CdNi on top of a-ZrO2 by ML-DFT (r2SCAN) (remark: a learned potential made the glass; this method failed a lab check) -> effective work function 3.89 eV
SnSr on top of a-Al2O3 by ML-DFT (r2SCAN) (remark: a learned potential made the glass; this method failed a lab check) -> effective work function 3.29 eV
WSi on top of a-ZrO2, interfacial oxygen 7 nm⁻² by ML-DFT (r2SCAN) (remark: a learned potential made the glass; this method failed a lab check) -> effective work function 4.20 eV
crystalline Hf3MoC4 on top of a-HfSiO4, interfacial oxygen 7 nm⁻² by ML-DFT (r2SCAN) (remark: a learned potential made the glass; this method failed a lab check) -> effective work function 4.18 eV
La3Ti on top of a-SiO2 by ML-DFT (r2SCAN) (remark: a learned potential made the glass; this method failed a lab check) -> effective work function 3.13 eV
crystalline Ti3HfN4 on top of a-Al2O3 by ML-DFT (r2SCAN) (remark: a learned potential made the glass; this method failed a lab check) -> effective work function 3.27 eV
TiZn on top of a-ZrO2 by ML-DFT (r2SCAN) (remark: a learned potential made the glass; this method failed a lab check) -> effective work function 3.85 eV
Ag3Ru on top of a-HfO2 by ML-DFT (r2SCAN) (remark: a learned potential made the glass; this method failed a lab check) -> effective work function 4.12 eV